Estimates for ideal, clean interfaces

compound; functional; remark; work of separation [J/m²]
WB₂(10-12) (P6₃/mmc) on a ScAlN₂(100) (Pmc2₁) [wurtzite (11-20)] substrate; ML-estimated r2SCAN+rVV10; this method failed a lab check: work of separation; 2.16
MgSc₂S₄(110) (Fd-3m) on a Cu₂GeS₃(010) (Cc) substrate; ML-estimated r2SCAN+rVV10; -; 0.73
Ce(001) on a rock salt-structured KBr(001) substrate; ML-estimated r2SCAN+rVV10; this method failed a lab check: a work of adhesion's change between two substrates; 0.36
Sr₂Nb₅O₉(001) (P4/mmm) on a ScNi₂(111) (Fd-3m) substrate; ML-estimated r2SCAN+rVV10; -; 2.82
ZnSnP₂(110) (I-42d) on a LaOF(100) (P4/nmm) substrate; ML-estimated r2SCAN+rVV10; -; 1.35
RbLaO₂(10-14) (R-3m) on a Sr₂ZnN₂(001) (I4/mmm) substrate; ML-estimated r2SCAN+rVV10; -; 1.42
P-3m1 AgScSe2(0001) on F-43m BP(111)B; ML-estimated r2SCAN+rVV10; -; 1.19
ZrTe₅(021) (Cmcm) on a CuSe₂(001) (Pnnm) substrate; ML-estimated r2SCAN+rVV10; -; 0.27
Nb(110) on a molybdite-structured MoO₃(100) substrate; ML-estimated r2SCAN+rVV10; this method failed a lab check: a work of adhesion's change between two substrates; 3.63
P213 PtAl(111) on F-43m BAs(111)B; ML-estimated r2SCAN+rVV10; this method failed a lab check: work of separation; 2.89
ZrN(100) (Fm-3m) on a V₃Si(100) (Pm-3n) substrate; ML-estimated r2SCAN+rVV10; -; 3.58
Si(110) (Fd-3m) on a NaLuS₂(10-14) (R-3m) substrate; ML-estimated r2SCAN+rVV10; -; 0.81